| formula | functional | remark | density [g/cm³] |
|---|---|---|---|
| amorphous Sn76Zn14As10 oxide | ML-r2SCAN+rVV10 | a learned potential made the glass | 6.27 |
| a-As₂₆Ge₂₉Se₂₀Te₂₅ | ML-r2SCAN+rVV10 | a learned potential made the glass | 4.95 |
| a-Al₀.₆₁Si₀.₂₉B₀.₁O₁.₆₄₅ | ML-r2SCAN+rVV10 | a learned potential made the glass | 2.73 |
| Al₁₉Ni₇₀P₁₁ metallic glass | ML-r²SCAN | a learned potential made the glass | 7.33 |
| a-Si₀.₈₁La₀.₁₅Zr₀.₀₄O₁.₉₂₅ | ML-r2SCAN+rVV10 | a learned potential made the glass | 3.04 |
| a-Zn₀.₆₅Ga₀.₂₅Nb₀.₁O₁.₂₇₅ | ML-r2SCAN+rVV10 | a learned potential made the glass | 5.39 |
| a-Mg₀.₅₃Si₀.₄₇OxNy (N/(N+O) = 0.2) | ML-r2SCAN+rVV10 | a learned potential made the glass | 2.86 |
| a-Ge₀.₃₈Ga₀.₃₈Zn₀.₂₄O₁.₅₇ | ML-r2SCAN+rVV10 | a learned potential made the glass | 4.88 |